Surrogate-model predictions

crystal & system & functional & remark & result \\
\hline
wurtzite AlN & 1NN complex of the Fe-on-Al substitution with Ge at a site normally held by Al & estimated HSE06 & shallow levels aren't counted & transition level above valence band (0/-2) 5.11 eV \\
zinc-blende CdTe & F on Te's site next to interstitial O & surrogate HSE06 & shallow levels aren't counted & transition level above valence band (+1/-1) 1.41 eV \\
α-Al2O3 & C_O-O_i complex & ML-estimated HSE06 & shallow levels aren't counted & +6/+4 charge-state transition energy above the VBM 0.3 eV \\
zinc-blende SiGe & nearest-neighbor pair of a Sc atom occupying a Ge site and Re in place of one Si atom, an ordered alloy & ML-predicted HSE06 & shallow levels aren't counted & +1/0 level relative to the VBM 0.49 eV \\